Estimates from a network trained on simulations for real and hypothetical materials (not first-principles results)

With ML-r2SCAN+rVV10 with HSE06 band edges, we obtain for the Sb (011̄2)–1L WSSe (S side down) interface (remark: this method failed a lab check) an n-type Schottky barrier of 0.38 eV. Calculations on the Pt (110)–1L BiOBr interface with ML-r2SCAN+rVV10 with HSE06 band edges (remark: this method failed a lab check) yield an n-type Schottky barrier of -0.24 eV. Calculations on the Tl (101̄0)–1L BiOI interface with ML-r2SCAN+rVV10 with HSE06 band edges (remark: this method failed a lab check) yield an n-type Schottky barrier of -0.54 eV. Calculations on the NiTe₂–1L GaTe interface with ML-r2SCAN+rVV10 with HSE06 band edges (remark: this method failed a lab check) yield an n-type Schottky barrier of 0.92 eV. Calculations on the Co (0001)–1L phosphorene interface with ML-r2SCAN+rVV10 with HSE06 band edges (remark: this method failed a lab check) yield an n-type Schottky barrier of 0.57 eV. Calculations on the Os (101̄0)–1L GeS interface with ML-r2SCAN+rVV10 with HSE06 band edges (remark: this method failed a lab check) yield an n-type Schottky barrier of 0.79 eV. Calculations on the NbSe₂–1L MoSe₂ interface with ML-r2SCAN+rVV10 with HSE06 band edges (remark: this method failed a lab check) yield an n-type Schottky barrier of 1.63 eV. Calculations on the RuAl (110)–1L MoTe₂ interface with ML-r2SCAN+rVV10 with HSE06 band edges (remark: this method failed a lab check) yield an n-type Schottky barrier of 0.68 eV. With ML-r2SCAN+rVV10 with HSE06 band edges, we obtain for monolayer GaTe on TiS2 (remark: this method failed a lab check) an n-type Schottky barrier of 1.81 eV. Calculations on the NbC (100)–1L Bi₂Se₃ interface with ML-r2SCAN+rVV10 with HSE06 band edges (remark: this method failed a lab check) yield an n-type Schottky barrier of -0.89 eV. With ML-r2SCAN+rVV10 with HSE06 band edges, we obtain for the Ag (111)–1L HfS₂ interface (remark: this method failed a lab check) an n-type Schottky barrier of 0.24 eV. With ML-r2SCAN+rVV10 with HSE06 band edges, we obtain for monolayer ZrS3 on VTe2 (remark: this method failed a lab check) an n-type Schottky barrier of 0.27 eV.